Machine-learning estimates, not calculations

HfO2 (Pca21), interstitial Hf next to interstitial O; ML-estimated HSE (remark: shallow levels aren't counted); (−4/−5) level relative to the valence band maximum 6.07 eV
4H-carborundum, Cl-Ti pair (Cl_C–Ti_Si); estimated HSE; pairing energy for Cl_C′ + Ti_Si× ⇌ (Cl_C-Ti_Si)′ (> 0 is attractive) 1.51 eV